Surrogate-model predictions

surrogate HSE06 predicts that the iron–nickel complex (Fe_i–Ni_i) in α-alumina (remark: shallow levels aren't counted) has a (6+/5+) transition level above the valence band of 0.21 eV.
estimated HSE06 gives K on Hf's site next to a vacancy of O in HfO2 [Pca21] (remark: shallow levels aren't counted) a (1−/2−) double acceptor level above the valence band of 4.63 eV.
ML-predicted HSE06 gives the hydrogen–nickel complex (H_i–Ni_i) in aluminum nitride (remark: shallow levels aren't counted) a (2+/1+) double donor level above the valence band of 1.45 eV.